Estimates from a network trained on simulations

[ML-r²SCAN+rVV10] Fm-3m AgBr(110) on Fm-3m CsF(100), fit 2 (remark: this method failed a lab check): work of interfacial separation = 0.31 J m⁻²